Surrogate-model predictions

Compound; Functional; Remark; Work of separation W_sep [J m-2]
K(100) (Im-3m)/BiOBr(001) (P4/nmm) interface; ML-estimated r²SCAN+rVV10; this method failed a lab check: work of separation; 0.62